Rough figures, taken from calculations and perturbed at random

| Formula | Space group | System | Method | Complex binding energy (positive if bound) for Fermi energy at mid-gap [eV] |
|---|---|---|---|---|
| polar orthorhombic hafnium oxide | Pca21 | zirconium dopant on a hafnium site complexed with hydrogen in an interstitial position | approximate hybrid DFT (HSE06) | 0.22 |